Surrogate-model predictions

1. orthorhombic Ag2SO4(001) covered by cubic HgF2(111): ML-predicted r2SCAN+rVV10 work of separation 0.7 J/m2
2. trigonal Ta2C(01-11) covered by tetragonal Ta3B2(100): ML-predicted r2SCAN+rVV10 work of separation 4.4 J/m2
3. cubic Fe(100) covered by cubic PdCu3(111): ML-predicted r2SCAN+rVV10 work of separation 3.1 J/m2
4. Re(0001) on Ta3N5(011) (pseudobrookite structure): ML-predicted r2SCAN+rVV10 (remark: this method failed its lab check) work of separation 2.1 J/m2
5. Pm-3m MgAg(110) on Pnma LaLuO3(100): ML-predicted r2SCAN+rVV10 (remark: this method failed a lab check: work of separation) work of separation 1.4 J/m2
6. P63/m PrBr3(10-10) on Fm-3m Be2C(111): ML-predicted r2SCAN+rVV10 work of separation 0.2 J/m2
7. Fd-3m NdMg2(110) on Pm-3m Sr3BiN(110): ML-predicted r2SCAN+rVV10 (remark: this method failed a lab check: work of separation) work of separation 1 J/m2
8. orthorhombic TiGe2(111) covered by tetragonal In(001): ML-predicted r2SCAN+rVV10 work of separation 1.2 J/m2
9. tetragonal Ba3In2O6(001) covered by cubic HgPo(100): ML-predicted r2SCAN+rVV10 (remark: this method failed a lab check: work of separation) work of separation 0.6 J/m2
10. cubic Xe(100) covered by cubic NdB6(111): ML-predicted r2SCAN+rVV10 (remark: this method failed a lab check: work of separation) work of separation 0.2 J/m2
11. hexagonal K3Sb(0001) covered by monoclinic CuAl(001): ML-predicted r2SCAN+rVV10 (remark: this method failed a lab check: work of separation) work of separation 1 J/m2
12. tetragonal OsAl2(101) covered by hexagonal MoP(0001): ML-predicted r2SCAN+rVV10 (remark: this method failed a lab check: work of separation) work of separation 4.4 J/m2
13. cubic LaZn(110) covered by cubic Ti3AlC(110): ML-predicted r2SCAN+rVV10 work of separation 2.8 J/m2
14. tetragonal MgF2(101) covered by tetragonal Li2CN2(101): ML-predicted r2SCAN+rVV10 work of separation 0.8 J/m2
15. cubic Pd3Sn(110) covered by tetragonal Zr3Te(110): ML-predicted r2SCAN+rVV10 work of separation 4.6 J/m2
16. tetragonal BaSe3(001) covered by cubic NbC(100): ML-predicted r2SCAN+rVV10 (remark: this method failed a lab check: work of separation) work of separation 1 J/m2
17. P-3m1 Co2AlSi2(0001) on F-43m CdTe(100): ML-predicted r2SCAN+rVV10 (remark: this method failed a lab check: work of separation) work of separation 0.6 J/m2
18. tetragonal ThCl4(101) covered by hexagonal NbSi2(0001): ML-predicted r2SCAN+rVV10 (remark: this method failed a lab check: work of separation) work of separation 0.7 J/m2
19. cubic AlAs(100) covered by orthorhombic In4Se3(010): ML-predicted r2SCAN+rVV10 work of separation 0.7 J/m2
20. cubic MgS(100) covered by rhombohedral SnSb2Te4(0001): ML-predicted r2SCAN+rVV10 work of separation 0.3 J/m2
21. hexagonal Co(0001) covered by cubic VH2(110): ML-predicted r2SCAN+rVV10 work of separation 3.6 J/m2
22. Zr(0001) on MoB(112) (α-MoB structure): ML-predicted r2SCAN+rVV10 (remark: this method has passed no lab check, and failed one on pairs that react) work of separation 4.4 J/m2
23. cubic YPt2(111) covered by monoclinic MoO2(100): ML-predicted r2SCAN+rVV10 work of separation 2.8 J/m2
24. monoclinic TaSe3(10-1) covered by hexagonal PdTe(0001): ML-predicted r2SCAN+rVV10 work of separation 0.7 J/m2
25. tetragonal NbRu(111) covered by hexagonal LaCu2(10-11): ML-predicted r2SCAN+rVV10 work of separation 3.5 J/m2
26. cubic SnF3(110) covered by hexagonal MoTe2(0001): ML-predicted r2SCAN+rVV10 work of separation 0.2 J/m2
27. P63/mmc NiAs(10-11) on P63/mmc Nb2GaC(0001): ML-predicted r2SCAN+rVV10 work of separation 4.2 J/m2
28. P6/mmm ScB2(10-11) on Pm-3m YbHg(110): ML-predicted r2SCAN+rVV10 work of separation 2.2 J/m2
29. orthorhombic KAs(010) covered by cubic ScAl3(110): ML-predicted r2SCAN+rVV10 (remark: this method failed a lab check: work of separation) work of separation 0.7 J/m2
30. orthorhombic AuSn4(001) covered by tetragonal Co2B(101): ML-predicted r2SCAN+rVV10 work of separation 2.6 J/m2
31. rhombohedral GeTe(11-20) covered by rhombohedral Ti8C5(01-15): ML-predicted r2SCAN+rVV10 (remark: this method failed a lab check: work of separation) work of separation 2.1 J/m2
32. trigonal Mg3Sb2(01-11) covered by cubic Ge(111): ML-predicted r2SCAN+rVV10 work of separation 1.2 J/m2